ML-DFT (r2SCAN) predicts that tetragonal BaMg4Cu5 [No. 123] has a plasma energy ħω_p of 5.71 eV.

ML-DFT (r2SCAN) predicts that Hf2Pt4PbSb3 [P-4m2] has a plasma energy ħω_p of 3.09 eV.

ML-r2SCAN+rVV10 predicts that orthorhombic Sr3MgC [No. 62] has a plasma energy ħω_p of 2.03 eV.

ML-DFT (r2SCAN) gives cubic MnIrAs [No. 216] a plasma energy ħω_p of 4.85 eV.

ML-DFT (r2SCAN) predicts that Ti5Nb5N12 [Pm-3m] has a plasma energy ħω_p of 6.24 eV.

ML-DFT (r2SCAN) predicts that Hf2ZrNb [P4/mmm] has a plasma energy ħω_p of 5.12 eV.

ML-DFT (r2SCAN) gives rhombohedral Sc4Rh2PdGa [No. 166] a plasma energy ħω_p of 4.69 eV.

ML-DFT (r2SCAN) predicts that Sc4NiF12 [Im-3m] has a plasma energy ħω_p of 1.40 eV.

ML-DFT (r2SCAN) gives monoclinic Zr4Mn2Al5 [No. 10] a plasma energy ħω_p of 2.74 eV.

ML-DFT (r2SCAN) gives tetragonal Ti5Al14Cu7S30 [No. 111] a plasma energy ħω_p of 0.48 eV.

ML-r2SCAN+rVV10 predicts that monoclinic Ag3Sn2AsTe6 [No. 12] has a plasma energy ħω_p of 3.66 eV.

ML-DFT (r2SCAN) predicts that tetragonal LaScB12 [No. 123] has a plasma energy ħω_p (r2SCAN) of 4.88 eV.